Values estimated by a neural network for possibly hypothetical materials (not calculations):

With ML-r2SCAN meta-GGA, we obtain for CaYAlF$_{6}$ (P312) a total infrared intensity of 3073 km/mol.
Calculations on Nd3UO6I3 (P63/m) (at 300 K) with ML-r2SCAN meta-GGA yield a κ$_{lat}$ of 1.63 W/mK.
Calculations on CaSnSb$_{2}$S$_{6}$ (P-1) with ML-r2SCAN+rVV10 yield an estimated smallest direct band-gap energy E$_{g}$,dir of 1.12 eV.
Calculations on K2NHSO3 (Pccn) with ML-r2SCAN shifted to the HSE06 gap yield a direct optical absorption onset E$_{onset}$ at 10 μm⁻¹ of 8.09 eV.
With ML-r2SCAN meta-GGA, we obtain for Na$_{2}$CO$_{3}$ (disodium carbonate) (P2$_{1}$/c) a below-bandgap Fresnel reflectance of 0.0413.
With ML-r2SCAN meta-GGA, we obtain for SrRh$_{6}$As$_{4}$ (P-6m2) a F$_{vib}$(600 K) of -158 meV atom⁻¹.
Calculations on YAuOTe (P4/nmm) with ML-r2SCAN meta-GGA yield a r2SCAN-calculated gap in the absence of spin-orbit effects of 0.95 eV.
Calculations on Mg$_{3}$Zr$_{2}$CN$_{6}$ (C2/m) with ML-HSE06 hybrid DFT yield a below-bandgap Fresnel reflectance of 0.170.
Calculations on Y$_{2}$In$_{2}$TeSeO$_{12}$ (P1) with ML-r2SCAN meta-GGA yield an energy of the next conduction band above the lowest one of 1.96 eV.
With ML-r2SCAN meta-GGA, we obtain for Li$_{2}$BiPd$_{3}$ (Immm) a F$_{vib}$(200 K) of 1.5 meV atom⁻¹.
With ML-r2SCAN meta-GGA, we obtain for HfPdAg2 (Cmcm) a smallest eigenvalue of the unscreened plasma frequency tensor of 2.93 eV.
With ML-r2SCAN meta-GGA, we obtain for Tb$_{6}$Hf$_{3}$Al$_{14}$Co$_{7}$ (R3m) a F$_{vib}$(600 K) of -130 meV atom⁻¹.